A fitted model's guesses (not first-principles results)

hexagonal Y-Zn-Bi compound Y5ZnBi3 (space group P63/mcm, #193) was studied in ML-r2SCAN, where its predicted E_g equals 0.00 eV.
Within ML-r2SCAN+rVV10, monoclinic Ti2H5N5 (space group P21/c, #14) is found to have a predicted E_g of 1.43 eV.